Machine-learning estimates, not calculations

At the surrogate r2SCAN+rVV10 level, the OsP$_2$(010)/Sr$_3$P$_2$O$_8$(01-15) interface shows a work of separation of 0.71 J/m².
At the surrogate r2SCAN+rVV10 level, the VB$_2$(10-11)/Sc$_5$Ge$_3$(10-10) interface shows a work of separation of 3.6 J/m².